Task: estimate the ML-r2SCAN result for Y$_{6}$CoIn$_{2}$ (Imm2).
Answer: ω$_{p}$ 1.64 eV